Machine-learning estimates, not calculations

formula	case	method	binding energy (positive if they attract) (N_i(+1) + O_i(0) → N_i–O_i(+1)) [eV]
β-Ga2O3	extra, interstitial N atom next to an O atom at an interstitial site	ML-estimated HSE06	0.79